Learned estimates of DFT results for possibly hypothetical materials

ML-r2SCAN+rVV10 with HSE06 band edges gives Fm-3m NaI(100) on C2/c GdVO4(110), fit 2 (remark: 4f levels left out) a valence-band edge of NaI above that of GdVO4 of 1.65 eV.